| Crystal | Symmetry | Case | Method | Result |
|---|---|---|---|---|
| LaScC₂ | P-1, No. 2 | - | ML-r2SCAN+rVV10 | estimated VBM–CBM gap 0.00 eV |
| CsBi₂CuSe₄ | P-1, No. 2 | (001)-oriented surface, from the bulk band edges | ML-r2SCAN | valence band maximum below the vacuum level 3.90 eV |